Neither calculated nor measured, every value below is a machine-learned model's estimate of what the named method would find. Some random noise has been added.

ML-estimated HSE06 puts the incremental interstitial binding energy for a single niobium interstitial added to a vacancy with two N on neighbouring lattice sites in diamond cubic Si (remark: all defects neutral) at 2.6 eV.
For interstitial Ta next to interstitial vanadium in InGaZnO4 (P2/m, an ordered alloy), the binding energy of the complex (isolated defects minus complex) for neutral pair from neutral constituents expected from ML-estimated HSE06 is 0.6 eV.
Result for Pt (001) bonded to IrO2 (110) (rutile structure) with a sheet density of 1.3e15 boron atoms per cm² in between (remark: not checked against measurements), ML-estimated r²SCAN level, interfacial work of separation (both surfaces relaxed, impurity retained by the one that binds it more strongly): 3.0 J/m².
Here the association energy (> 0 is attractive) for neutral pair from neutral constituents for a substitutional yttrium impurity at the zinc site complexed with a substitutional arsenic impurity at the zinc site in cubic zinc sulphide is given by ML-estimated HSE06 as 0.7 eV.
For Ag (001) in contact with Mo2C (111) (ζ-Fe2N structure) across an interface containing hydrogen impurities at 1.3e15 cm⁻² (remark: not checked against measurements), ML-estimated r²SCAN gives the impurity-modified work of separation as 1.3 J/m².
What does ML-estimated r²SCAN give for the segregation energy of interstitial aluminum at the interface of Si (111) with an overlayer of Cu (fcc) (remark: an idealized interface)? about -1.0 eV.
System: the Pt (111)-on-Al2SiO5 (001) (andalusite structure) interface carrying an amount of oxygen equivalent to 0.18 ML (remark: not checked against measurements); functional: ML-estimated r²SCAN; work of separation (relaxed separated slabs minus the joined interface, per unit area, with the impurity on its preferred side): 0.68 J/m².
Method: ML-estimated HSE06; property: complex binding energy (energy released on pairing) for neutral defects; structure: In on Si's site next to interstitial O in zinc-blende SiGe (F-43m, an ordered alloy); value: 1.0 eV.
The work of separation for W (110)/Ti-terminated Ti5Si3 (0001) (Mn5Si3 structure) with hydrogen impurities at 3.1e14 cm⁻² between film and substrate (remark: not checked against measurements), according to ML-estimated r²SCAN, is 3.0 J/m².
Evaluating the trap binding energy (last interstitial only, all species neutral, positive if trapped) for the Fe_i defect attached to a vacancy decorated with one Si on adjacent substitutional sites in α-Ge with ML-estimated HSE06 gives about 3.8 eV.
